Estimates for ideal, clean interfaces

Compound & Theory & Remark & Result \\
\hline
film of ZrSi2(010) on Y2BiO2(101) & ML-predicted r²SCAN+rVV10 & - & separation work 2.03 J m-2 \\
Re(0001) on ReB2(10−10) (rhenium diboride structure) & ML-predicted r²SCAN+rVV10 & this method has passed no lab check, and failed one on pairs that react & ideal work of separation (W_sep) 5.24 J m-2 \\